a-GaBN (atomic ratio Ga:B:N = 6:21:73) by ML-DFT (r2SCAN) (remark: a learned potential made the glass) -> mass per unit volume 3.00 g/cm³
Ac3Sb3Te2SeO6 (P-1), F on O's site, in the growth that favours it most by ML-r2SCAN with HSE06 band edges (remark: further charges may be stable) -> E_form (E_F at midgap) 0.60 eV
amorphous Al54Si46 oxynitride with 35% N by ML-hybrid DFT (HSE06) (remark: a learned potential made the glass) -> predicted band gap E_g including band-tail states 4.33 eV
WC on Ga2AsP(001) by ML-DFT (r2SCAN) -> interface energy per unit area 2.52 J m-2